rhombohedral Ca2O24PdS6Si (space group R3) | ML-HSEsol | predicted band gap Eg: 2.9 eV
monoclinic Be2Se5Zn3 (space group C2) | ML-HSE06 | predicted band gap Eg: 3.4 eV
tetragonal O16SbV3Y4 (space group I41/amd) | ML-HSE06 | predicted band gap Eg: 4.5 eV
hexagonal B2O3 (boric oxide) (space group P-6) | ML-PBE0 | predicted band gap Eg: 8.7 eV
FrWSbO6 (space group Ima2) | ML-HSE06 | predicted band gap Eg: 4.3 eV
orthorhombic AgF8GeK2Se4Zr2 (space group Pnma) | ML-HSE06 | predicted band gap Eg: 0.9 eV
triclinic C14H8F16I2N2 (space group P-1) | ML-HSE06 | predicted band gap Eg: 5.1 eV
monoclinic Al3As9Ga2In4 (space group P21/c) | ML-HSE06 | predicted band gap Eg: 1.2 eV
K2HfSe3 (space group R-3c) | ML-HSE06 | predicted band gap Eg: 2.1 eV
tetragonal BeCd3SeTe3 (space group P4/nmm) | ML-G0W0@HSE06 with spin-orbit coupling | predicted band gap Eg: 2.0 eV
orthorhombic CsMnSe3Sm (space group Cmcm) | ML-HSE06 (remark: 4f levels left out) | predicted band gap Eg: 2.9 eV
MnHg2Pb6Cl18 (space group I-42m) | ML-HSE06 | predicted band gap Eg: 3.5 eV
orthorhombic F14Rb4RhZr (space group Pmc21) | ML-HSE06 | predicted band gap Eg: 2.1 eV
tetragonal GeLa2O7Sr2 (space group P-421m) | ML-HSE06 | predicted band gap Eg: 5.4 eV
orthorhombic BaCs2F4 (space group Pbam) | ML-HSE06 | predicted band gap Eg: 7.2 eV
Sr4HfZr3O12 (space group C2) | ML-HSE06 | predicted band gap Eg: 5.3 eV
tetragonal Al2BaCo2O8Th (space group P4/mmm) | ML-HSE06 | predicted band gap Eg: 3.3 eV
monoclinic Ag2BaS4Ti (space group C2/c) | ML-HSE06 | predicted band gap Eg: 2.1 eV
monoclinic Cd3S2Te (space group Cc) | ML-HSE06 | predicted band gap Eg: 1.7 eV
HgZn2Se3 (space group I-4m2) | ML-HSE06 | predicted band gap Eg: 1.3 eV
triclinic F6HgIP (space group P1) | ML-HSE06 | predicted band gap Eg: 2.8 eV
cubic Cs2TiF6 (caesium hexafluorotitanate) (space group Fm-3m) | ML-HSE06 | predicted band gap Eg: 7.3 eV
tetragonal Ba4SSb2 (space group I-42d) | ML-HSE06 | predicted band gap Eg: 1.5 eV
orthorhombic Ca6SeSn3Te8 (space group Pna21) | ML-HSE06 | predicted band gap Eg: 1.0 eV
monoclinic CoNb4S8 (space group C2/m) | ML-HSE06 | predicted band gap Eg: 0.0 eV
orthorhombic B2C2F6LiNORb8 (space group Cmcm) | ML-HSE06 | predicted band gap Eg: 4.1 eV
triclinic C2Hf24N30 (space group P1) | ML-HSE06 | predicted band gap Eg: 1.1 eV
orthorhombic Li3SbTe4 (space group Pnma) | ML-HSE06 | predicted band gap Eg: 1.4 eV
trigonal Cu3LaS3 (space group P-31m) | ML-HSE06 with spin-orbit coupling | predicted band gap Eg: 2.1 eV
orthorhombic BeCr2N3 (space group Cmc21) | ML-HSE06 | predicted band gap Eg: 0.3 eV
Ac3Pu3MnO12 (space group P-42m) | ML-HSE06 | predicted band gap Eg: 1.9 eV
Dy2O2S (space group P-3m1) | ML-HSE06 (remark: 4f levels left out) | predicted band gap Eg: 4.1 eV